Estimated by a model fitted to DFT

estimated r2SCAN+rVV10 predicts that Pmmn TaNi3(010) on P-3m1 SrMg2As2(10-11) (remark: this method failed a lab check: work of separation) has a work of separation of 2.1 J/m².
estimated r2SCAN+rVV10 gives Zr(0001) on RuO2(101) (rutile structure) (remark: this method has passed no lab check, and failed one on pairs that react) a work of separation of 6.05 J/m².
estimated r2SCAN+rVV10 predicts that the interface between Ba(110) and Sr-ended SrHfO3(010) (remark: this method failed a lab check: a work of adhesion's change between two substrates) has a work of separation of 0.81 J/m².
estimated r2SCAN+rVV10 gives the CoAl(100)/Hf(0001) interface a work of separation of 6.46 J/m².
estimated r2SCAN+rVV10 predicts that the HoTl(111)/CaCd2As2(0001) interface (remark: this method failed a lab check: work of separation) has a work of separation of 1.58 J/m².
estimated r2SCAN+rVV10 gives the NaI(100)/ZnIn2Te4(100) interface a work of separation of 0.14 J/m².
estimated r2SCAN+rVV10 predicts that the HfB2(0001)/LaMg(100) interface has a work of separation of 4.03 J/m².
estimated r2SCAN+rVV10 predicts that the NbIr(100)/Ti3AlC(100) interface has a work of separation of 5.23 J/m².
estimated r2SCAN+rVV10 gives Co(0001) on Na2O(110) (antifluorite structure) (remark: this method failed a lab check: a work of adhesion's change between two substrates) a work of separation of 1.22 J/m².
estimated r2SCAN+rVV10 gives P63/m Nb3Te4(10-10) on Pm-3m RuAl(110) a work of separation of 1.9 J/m².
estimated r2SCAN+rVV10 predicts that the YCo5(0001)/TiO(20-1) interface has a work of separation of 3.17 J/m².
estimated r2SCAN+rVV10 predicts that P-31m SrSb2O6(10-12) on P4/nmm SnO(001) has a work of separation of 0.74 J/m².
estimated r2SCAN+rVV10 gives the RbDyO2(10-14)/Ba2ZnO3(001) interface a work of separation of 0.84 J/m².
estimated r2SCAN+rVV10 gives the CoB(001)/BaZrO3(100) interface (remark: this method failed a lab check: work of separation) a work of separation of 1.73 J/m².
estimated r2SCAN+rVV10 gives R-3m PtTe(0001) on F-43m BeS(111)A (remark: this method failed a lab check: work of separation) a work of separation of 0.39 J/m².
estimated r2SCAN+rVV10 predicts that the cubic La(111)/monoclinic MoO2(100) interface has a work of separation of 2.78 J/m².
estimated r2SCAN+rVV10 predicts that the YIr2(111)/NbAs2(001) interface has a work of separation of 3.54 J/m².
estimated r2SCAN+rVV10 gives the TiSi2(010) [Cmcm]/tetragonal YSi2(101) interface a work of separation of 2.51 J/m².
estimated r2SCAN+rVV10 predicts that the Li(100)/Ta3Al2C(100) interface has a work of separation of 2.47 J/m².
estimated r2SCAN+rVV10 predicts that Pm-3m NbIr3(111) on Fm-3m HoS(100) has a work of separation of 2.47 J/m².
estimated r2SCAN+rVV10 predicts that the Ti2AlN(10-10)/Er(0001) interface has a work of separation of 2.29 J/m².
estimated r2SCAN+rVV10 predicts that the RuO2(100)/Ta3B2(100) interface has a work of separation of 4.49 J/m².
estimated r2SCAN+rVV10 gives the MoB(001)/TiB(001) interface a work of separation of 5.61 J/m².
estimated r2SCAN+rVV10 predicts that the PdTe(10-11)/Ta2C(01-11) interface has a work of separation of 2.43 J/m².